Predictions of a model fitted to DFT for known or invented materials:

Q: What does ML-RPBE give for the (201) surface of milotaite (PdSbSe)?
A: The γ_surf is 0.38 J/m2.